Estimates, from a fitted model

# ML-estimated melting point [kelvins]; ML-estimated Debye temperature Θ_D [K]; ML-estimated mean atomic volume [Å³]; ML-estimated incompressibility [GPa]
BaNa2Ca(PO4)2 | 1560 459 12.98 71
Sc2Ti2O7 | 2031 656 11.09 195
TlHgCl3 | 517 122 28.2 20.4
Sr(FeSi)2 | 1518 384 17.30 80
C14 Laves phase DyOs2 | 2625 267 17.77 223
ONi3 | 1396 385 10.09 184
NaRbYb2F8 | 1316 313 14.68 55
Ba3NCl3 | 1147 187 30.5 30.4